Machine-learning estimates, not calculations

wurtzite ZnO, As on the O site next to substitutional S on the O sublattice
functional: ML-predicted HSE06
remark: shallow levels aren't counted
transition level below conduction band (+3/+2): 2.25 eV

monoclinic HfO2 (P21/c), Sr on the Hf site beside a Si_O substitution
functional: estimated HSE06
remark: shallow levels aren't counted
ε(0/-1) measured down from the conduction band edge: 2.26 eV

wurtzite AlN, As-on-N substitution with Si at a site normally held by Al as its nearest neighbour
functional: estimated HSE06
remark: shallow levels aren't counted
charge transition level (+2/+1) below the conduction band minimum: 5.01 eV

α-Al2O3, Y replacing an Al atom paired with Zr at an Al site
functional: ML-estimated HSE06
remark: shallow levels aren't counted
transition level below conduction band (-1/-2): 0.23 eV

HfZrO4 (Pc), first-neighbour pair formed by Re substituting for Hf and the C-on-O substitution, an ordered alloy
functional: surrogate HSE06
remark: shallow levels aren't counted
charge transition level (+8/+7) below the conduction band minimum: 3.99 eV

4H-silicon carbide, complex of Ti at the Si position and interstitial vanadium
functional: ML-estimated HSE06
remark: shallow levels aren't counted
(2+/+) thermodynamic transition level below the conduction band edge: 1.89 eV

α-Ge, Ba_Ge-Ni_i pair
functional: ML-estimated HSE06
remark: shallow levels aren't counted
CBM-referenced depth of ε(0/-1): 0.1 eV

cubic Y2O3 (Ia-3), nearest-neighbor pair of a niobium atom occupying an yttrium site and calcium in place of one yttrium atom
functional: ML-predicted HSE06
remark: shallow levels aren't counted
0/-1 level below the conduction band minimum: 1.23 eV

zinc-blende ZnS, nearest-neighbor pair of a Cu interstitial and Al substituting for Zn
functional: ML-predicted HSE06
remark: shallow levels aren't counted
+2/0 level below the conduction band minimum: 1.05 eV

wurtzite GaN (P63mc), 1NN complex of interstitial Fe with Sn at a site normally held by Ga
functional: ML-estimated HSE06
remark: shallow levels aren't counted
CBM-referenced depth of ε(+2/+1): 1.16 eV